Machine-learning estimates, not calculations

According to ML-predicted r²SCAN+rVV10, tetragonal Ta2Si (112) on a tetragonal TiAl (101) substrate has a work of separation of 4.07 J/m2.
According to ML-predicted r²SCAN+rVV10, TaN (11-20) (P-6m2) on an α-V2C (110) substrate has a work of separation of 5.03 J/m2.
According to ML-predicted r²SCAN+rVV10, La (111) deposited on YF3 (111) (remark: this method failed a lab check: a work of adhesion's change between two substrates) has a work of separation of 1.01 J/m2.
According to ML-predicted r²SCAN+rVV10, orthorhombic NiSi (011) on a rock-salt CdO (100) substrate (remark: this method failed a lab check: work of separation) has a work of separation of 2.41 J/m2.
At the ML-predicted r²SCAN+rVV10 level, wurtz-stannite Cu2HgSiSe4 (110) on a cubic Rb2O (100) substrate shows a work of separation of 0.68 J/m2.
At the ML-predicted r²SCAN+rVV10 level, cubic LaPd3 (100) on a tetragonal Ta2B (001) substrate shows a work of separation of 4.87 J/m2.
At the ML-predicted r²SCAN+rVV10 level, orthorhombic IrGe (001) on a cubic KCl (100) substrate (remark: this method failed a lab check: work of separation) shows a work of separation of 0.37 J/m2.
At the ML-predicted r²SCAN+rVV10 level, Fm-3m CaS(100) on I-42d CdGeAs2(100) shows a work of separation of 0.67 J/m2.
At the ML-predicted r²SCAN+rVV10 level, cubic PbS (100) on a tetragonal AgAlSe2 (101) substrate shows a work of separation of 0.49 J/m2.
At the ML-predicted r²SCAN+rVV10 level, P4/mmm FePt(101) on Fm-3m PbS(110) (remark: this method failed a lab check: work of separation) shows a work of separation of 1.25 J/m2.
At the ML-predicted r²SCAN+rVV10 level, trigonal BaZnO2 (0001) on a hexagonal K3As (10-10) substrate shows a work of separation of 0.86 J/m2.
At the ML-predicted r²SCAN+rVV10 level, cubic NaCl (100) on a cubic InAs (100) substrate shows a work of separation of 0.25 J/m2.
According to ML-predicted r²SCAN+rVV10, rhombohedral RbLaS2 (10-11) on a trigonal CaMg2As2 (0001) substrate has a work of separation of 0.51 J/m2.
According to ML-predicted r²SCAN+rVV10, Tl(0001) on Li-ended LiAlO2(101) (γ-LiAlO2 structure) (remark: this method failed a lab check: a work of adhesion's change between two substrates) has a work of separation of 0.37 J/m2.
According to ML-predicted r²SCAN+rVV10, Pm-3m CoGa(110) on P-3m1 ZrTe2(0001) has a work of separation of 0.64 J/m2.
At the ML-predicted r²SCAN+rVV10 level, trigonal IrGe4 (0001) on a CsCl-type NdZn (111) substrate shows a work of separation of 2.8 J/m2.
At the ML-predicted r²SCAN+rVV10 level, R-3m As(0001) on R-3m RbYS2(10-14) (remark: this method failed a lab check: work of separation) shows a work of separation of 0.32 J/m2.
According to ML-predicted r²SCAN+rVV10, tetragonal Cu2HgSiTe4 (110) on a trigonal GeO2 (01-11) substrate has a work of separation of 1.22 J/m2.
According to ML-predicted r²SCAN+rVV10, R-3m Ge4As2Te7(0001) on Cmc21 Ag5SbS4(110) has a work of separation of 0.3 J/m2.
According to ML-predicted r²SCAN+rVV10, trigonal AgScSe2 (10-14) on a tetragonal CuBSe2 (110) substrate has a work of separation of 0.62 J/m2.
At the ML-predicted r²SCAN+rVV10 level, Ba (110) deposited on CoSi (001) (remark: this method has passed no lab check, and failed one on pairs that react) shows a work of separation of 2.18 J/m2.
According to ML-predicted r²SCAN+rVV10, trigonal Ta2C (10-10) on a rhombohedral CdCl2 (0001) substrate (remark: this method failed a lab check: work of separation) has a work of separation of 1.82 J/m2.
According to ML-predicted r²SCAN+rVV10, trigonal Sc2C (0001) on an orthorhombic YSi (010) substrate has a work of separation of 1.62 J/m2.
According to ML-predicted r²SCAN+rVV10, hexagonal NdGa2 (0001) on a trigonal SrMg2As2 (0001) substrate (remark: this method failed a lab check: work of separation) has a work of separation of 1.68 J/m2.